| Compound | Space group | Case | Theory | Remark | Result |
|---|---|---|---|---|---|
| YNi4Al2 | Pnma | - | ML-DFT (LDA) | - | incompressibility 153 GPa |
| Cr3 O12 Rh2 | P2<sub>1</sub>/c | - | ML-DFT-r2SCAN | - | r2SCAN high-frequency relative permittivity 8.6 |
| Sm on c-BN(001) | - | - | ML-DFT-r2SCAN | - | interface energy 1.49 J/m^2 |
| CrB3O6 | P63/mmc | - | ML-r²SCAN+rVV10 | - | enthalpy of formation -2.44 eV atom⁻¹ |
| Ga1 Sn1 Y8(116) surface | I4/mmm | - | ML-DFT-r2SCAN | - | surface energy γ 1.02 J/m^2 |
| Rb2Ca(SeO3)2 | R-3m | - | ML-DFT-r2SCAN | without LO-TO splitting | top zone-centre optical mode 824 cm-1 |
| Ge7 Rh5 | I4mm | Ge<sub>i</sub> migration, path: the easiest | ML-r²SCAN on a learned potential's paths | - | diffusion energy barrier 0.33 eV |
| I4/mmm Bi2O2Se(103) on Fd-3m ZnAl2O4(110) | - | - | ML-r²SCAN+rVV10 with HSE06 band edges | - | valence band offset (film relative to the substrate) 1.90 eV |
| Ba<sub>3</sub>V<sub>2</sub>O<sub>8</sub>(01-12) (R-3m)/ZnGa<sub>2</sub>O<sub>4</sub>(100) (Fd-3m) interface | - | - | ML-r²SCAN+rVV10 with HSE06 band edges | - | valence band offset (film relative to the substrate) 0.53 eV |
| amorphous B<sub>0.7</sub>Ga<sub>0.3</sub>O<sub>1.5</sub> on GaSb | - | - | ML-r²SCAN with hybrid band edges | a learned potential made the glass; this method failed a lab check | conduction band offset (insulator relative to the semiconductor) 2.52 eV |
| C<sub>15</sub>H<sub>13</sub>N<sub>3</sub>O<sub>2</sub>Se | P-1 | - | ML-r²SCAN+rVV10 | - | enthalpy of formation -0.06 eV atom⁻¹ |
| RhIn/c-BN(001) interface | - | - | ML-r²SCAN with HSE06 band edges | this method failed a lab check | n-type SBH 3.52 eV |
| amorphous Sn13As5Se64S18 | - | - | ML-r²SCAN with HSE06's shift | a learned potential made the glass; this method failed a lab check | estimated Tauc gap energy E<sub>T</sub> 1.45 eV |
| Fe1 Ge1 O6 Sb1(100) surface | P4<sub>2</sub>nm | from the bulk band edges | ML-DFT-HSE06 | - | ionization energy 9.32 eV |
| a-Bi<sub>28.3</sub>Zr<sub>13.9</sub>O<sub>33</sub>N<sub>24.9</sub> | - | - | ML-r²SCAN+rVV10 | a learned potential made the glass | Young's modulus of elasticity 70 GPa |
| Sc3Ti15Ni2SnGe19 | P-3m1 | - | ML-DFT-r2SCAN | - | estimated energy band gap 0.00 eV |
| indium in copper at 900 K | - | - | ML-DFT-r2SCAN | - | segregation free energy at grain boundaries (ΔF<sub>seg</sub>) -0.54 eV |
| cobalt-iron-phosphorus metallic glass (63 at.% Co, 27 at.% Fe and 10 at.% P) | - | - | ML-DFT-r2SCAN | a learned potential made the glass | density 8.14 g/cm³ |
| Tm2ZnFe4NiO12 | Pna21 | - | ML-r²SCAN+U | - | m<sub>h</sub>* 3.00 m0 |
| a-Al<sub>17.1</sub>Ta<sub>9.7</sub>Nb<sub>6.7</sub>O<sub>66.6</sub> | - | - | ML-r²SCAN with HSE06's shift | a learned potential made the glass; this method failed a lab check | estimated Tauc gap energy E<sub>T</sub> 4.49 eV |
| a-Si<sub>22.7</sub>Mg<sub>9.7</sub>P<sub>3.6</sub>O<sub>64</sub> | - | - | ML-r²SCAN+rVV10 | a learned potential made the glass | Young's modulus of elasticity 72 GPa |
| ThSe(100) (Fm-3m) deposited on Sc<sub>2</sub>Si<sub>2</sub>O<sub>7</sub>(110) (C2/m) | - | - | ML-r²SCAN+rVV10 | this method failed a lab check | work of separation 0.85 J/m^2 |
| crystalline MoZn on amorphous ZrO2 with 4.5 O/nm² between them | - | - | ML-DFT-r2SCAN | a learned potential made the glass | ideal work of separation with unrelaxed surfaces 2.74 J/m^2 |
| amorphous As37Ge23S26Se14 | - | - | ML-r²SCAN+D3 | a learned potential made the glass | estimated band gap excluding tail states 1.56 eV |
| B2 Bi1 Mn1 O6 | P-1 | - | ML-r²SCAN+U | - | enthalpy of formation -2.21 eV atom⁻¹ |
| Ge1 S4 Sr2 | Ama2 | vacant Ge site (VGe), in the growth regime where the defect forms most readily | ML-r²SCAN+rVV10 with HSE06 band edges | further charges may be stable | formation energy with the Fermi level at midgap 2.56 eV |
| LiAl | P2/m | (110) surface | ML-DFT-r2SCAN | - | electron work function 3.58 eV |
| Fe24 Ga3 In1 Sc20 | Cmmm | - | ML-DFT-r2SCAN | - | plasma energy ħω_p 2.32 eV |
| Lu15 Mo7 O48 Sb1 U1 | P1 | - | ML-r²SCANh | - | estimated energy band gap 2.01 eV |
| β-Al<sub>0.5</sub>In<sub>0.5</sub>GaO<sub>3</sub>/β-AlGaO<sub>3</sub> on β-Al<sub>1.25</sub>Ga<sub>0.75</sub>O<sub>3</sub>(010) | - | - | an ML model of a dielectric-dependent hybrid+SOC | this method failed a lab check | conduction band offset (second layer relative to the first layer) 1.41 eV |
| Ga1 O1 P1 Se3 | I4cm | - | ML-DFT-r2SCAN | - | m<sub>h</sub>* 1.18 m0 |
| Cr3 In5 Na1 S17 Y3 | P2<sub>1</sub> | - | ML-DFT-r2SCAN | - | enthalpy of formation -1.28 eV atom⁻¹ |